Q: What does ML-DFT (r2SCAN) give for Ir8CoFeGa3Cr3 (space group P63/mmc)?
A: The atomic volume is 13.7 Å³ per atom.

Task: estimate the ML-DFT (r2SCAN) result for PdIr4Si4 (space group P-1).
Answer: atomic volume 14.4 Å³ per atom